Estimated by a model fitted to DFT

| Formula | Method | Remark | Result |
|---|---|---|---|
| Sn (101) (I41/amd) with an In (001) (I4/mmm) overlayer | surrogate r2SCAN+rVV10 | - | interface separation energy 0.97 J/m² |
| Y3TaO7 (100) (C2221) with a 4H SiC (10-10) overlayer | surrogate r2SCAN+rVV10 | - | interface separation energy 2.47 J/m² |
| SrSn (010) (Cmcm) with an YbIn (111) (Pm-3m) overlayer | surrogate r2SCAN+rVV10 | - | interface separation energy 1.18 J/m² |
| Bi (0001) (R-3m) with a PrCd (110) (Pm-3m) overlayer | surrogate r2SCAN+rVV10 | - | interface separation energy 1.17 J/m² |
| Hf (10-11) (P63/mmc) with a NbB (010) (Cmcm) overlayer | surrogate r2SCAN+rVV10 | - | interface separation energy 4.63 J/m² |
| Fm-3m ThGe(100) on I4/mmm Sr4As2O(101) | surrogate r2SCAN+rVV10 | this method failed a lab check: work of separation | interface separation energy 0.85 J/m² |
| Zn (0001) bonded to WO3 (010) (monoclinic tungsten trioxide structure) | surrogate r2SCAN+rVV10 | this method failed a lab check: a work of adhesion's change between two substrates | work of interfacial separation per unit area 0.58 J/m² |
| SnO2 (100) (P42/mnm) with a ThSe (100) (Fm-3m) overlayer | surrogate r2SCAN+rVV10 | this method failed a lab check: work of separation | interface separation energy 3.06 J/m² |
| SrMg2N2 (0001) (P-3m1) with an YB12 (111) (Fm-3m) overlayer | surrogate r2SCAN+rVV10 | this method failed a lab check: work of separation | interface separation energy 1.95 J/m² |
| ZnGeP2 (110) (I-42d) with an YF3 (010) (Pnma) overlayer | surrogate r2SCAN+rVV10 | - | interface separation energy 0.28 J/m² |
| NiAl (110) bonded to Sr-terminated SrHfO3 (101) (orthorhombic perovskite structure) | surrogate r2SCAN+rVV10 | this method failed a lab check: a work of adhesion's change between two substrates | work of interfacial separation per unit area 1.31 J/m² |
| GeTe (100) (Fm-3m) with an In (101) (I4/mmm) overlayer | surrogate r2SCAN+rVV10 | this method failed a lab check: work of separation | interface separation energy 0.66 J/m² |
| Hf5Al3N (0001) (P63/mcm) with a PdCoO2 (01-15) (R-3m) overlayer | surrogate r2SCAN+rVV10 | - | interface separation energy 4.34 J/m² |
| KYS2 (10-14) (R-3m) with a Sr2PdO3 (001) (Immm) overlayer | surrogate r2SCAN+rVV10 | - | interface separation energy 1 J/m² |
| P4/mmm PdHg(111) on R-3m CuRhO2(01-12) | surrogate r2SCAN+rVV10 | this method failed a lab check: work of separation | interface separation energy 1.56 J/m² |
| Cu3Al (001) (Pmmn) with a Hf2Si (101) (I4/mcm) overlayer | surrogate r2SCAN+rVV10 | - | interface separation energy 3.41 J/m² |
| Ca2SnO4 (010) (Pbam) with a Ti2Se (010) (Pnnm) overlayer | surrogate r2SCAN+rVV10 | this method failed a lab check: work of separation | interface separation energy 3.89 J/m² |
| Imma BaAg2(011) on R-3m RbDyS2(10-14) | surrogate r2SCAN+rVV10 | this method failed a lab check: work of separation | interface separation energy 0.91 J/m² |
| Ta2O5 (100) (C2/c) with a ScPO4 (110) (I41/amd) overlayer | surrogate r2SCAN+rVV10 | - | interface separation energy 1.66 J/m² |
| Mo(110) on Ta2Si(112) (CuAl2 structure) | surrogate r2SCAN+rVV10 | this method has passed no lab check, and failed one on pairs that react | work of interfacial separation per unit area 4.6 J/m² |
| NbRh3 (100) (Pm-3m) with a LaRh (010) (Cmcm) overlayer | surrogate r2SCAN+rVV10 | - | interface separation energy 2.93 J/m² |
| Rh (111) (Fm-3m) with a Mo2C (010) (Pbcn) overlayer | surrogate r2SCAN+rVV10 | - | interface separation energy 5.12 J/m² |
| R-3c InF3(01-12) on P63/mmc BN(0001) | surrogate r2SCAN+rVV10 | - | interface separation energy 0.27 J/m² |
| ZnGeN2 (010) (Pna21) with a TaSb2 (001) (C2/m) overlayer | surrogate r2SCAN+rVV10 | this method failed a lab check: work of separation | interface separation energy 2.78 J/m² |